Q: What does ML-r2SCAN+rVV10 give for hexagonal Hf(0001) on tetragonal BAsO4(100) (remark: this method failed a lab check)?
A: The work of separation is 4.60 J/m².

Task: estimate the ML-r2SCAN+rVV10 with HSE06 band edges result for Au(111) on La-ended La2SiO5(010) (X1 oxyorthosilicate structure).
Answer: electron barrier 3.36 eV

Task: estimate the ML-r2SCAN+rVV10 result for monoclinic MgCdTe2W3S6 (#9).
Answer: shear modulus 29.7 GPa

Task: estimate the ML-r2SCAN+U result for orthorhombic ScLaSb2Se3O3 (#62).
Answer: formation energy -2.05 eV per atom

Task: estimate the ML-RPBE result for hexagonal WHfC2 (11-21) (#189).
Answer: adsorption energy of N by RPBE -1.33 eV

Q: What does ML-DFT-HSE06 give for monoclinic HoLaS3 (#11) (remark: 4f levels left out)?
A: The estimated band gap is 1.46 eV.

Q: What does ML-HSE06+SOC give for the junction between Si1−xGex (x = 0.53125) and Si, pseudomorphic on GaAs(001) (remark: this method failed a lab check)?
A: The hole barrier from the first layer into the second is 0.28 eV.

Task: estimate the ML-r2SCAN+rVV10 result for amorphous Sb16Te71Ge13 (remark: a learned potential made the glass).
Answer: Young's modulus 20.9 GPa

Task: estimate the ML-r2SCAN+rVV10 result for melt-quenched amorphous silicon aluminum oxynitride (Al/(Si+Al) = 0.47, N/(N+O) = 0.34) (remark: a learned potential made the glass).
Answer: formation energy -2.36 eV/atom

Q: What does ML-r2SCAN+rVV10 give for Al(111) in contact with Y2SiO5(001) (remark: this method failed a lab check)?
A: The work of separation is 1.00 J/m².

Task: estimate the ML-r2SCAN+rVV10 result for amorphous La58Hf26Zr10Si6 oxide (remark: a learned potential made the glass).
Answer: density 6.76 g/cm³

Task: estimate the ML-r2SCAN+rVV10 with HSE06 band edges result for F-43m BN(100) on P42/mnm GeO2(100).
Answer: valence offset (film less substrate) 1.86 eV

Task: estimate the ML-r2SCAN+rVV10 result for amorphous In71Sn12Al11C6 oxide (remark: a learned potential made the glass).
Answer: Young's modulus 111 GPa

Q: What does ML-DFT-r2SCAN give for orthorhombic ReTa2Mo (#71)?
A: The shear modulus is 127 GPa.

Q: What does ML-DFT-r2SCAN give for rhombohedral InZnCo4Fe2 (#148)?
A: The estimated band gap is 0.00 eV.

Q: What does ML-DD-RSH-CAM give for a lead atom occupying an aluminum lattice site in orthorhombic AlB3O6 (#29) (remark: further charges may be stable)?
A: The transition level above valence band (+1/0) is 3.02 eV.